Calculated results with some random noise added

An Al substitutional complexed with a N substitutional in C in Fd-3m, cubic was studied in approximate HSE06, where its binding energy for (Al_C-N_C)^0 formed from Al_C^-1 + N_C^+1 (energy cost of separating the pair) equals 2.97 eV.

Within approximate HSE06, substitutional B on the Ga site complexed with a vacancy on the Ga sublattice in GaAs (remark: B_Ga–v_Ga can rearrange into a lower defect; v_Ga can rearrange into a lower defect) is found to have a binding energy for (B_Ga-V_Ga)^-3 formed from B_Ga^0 + V_Ga^-3 (energy cost of separating the pair) of -0.21 eV.

Substitutional O on the N site complexed with substitutional S on the N site in BN in F-43m, cubic was studied in approximate HSE06, where its binding energy for (O_N-S_N)^0 formed from O_N^-1 + S_N^+1 (energy cost of separating the pair) equals 1.48 eV.

Within approximate HSE06, substitutional Mg on the Hf site complexed with a vacancy on the O sublattice in monoclinic HfO2 in P21/c, monoclinic is found to have a binding energy for neutral defects (energy cost of separating the pair) of 6.74 eV.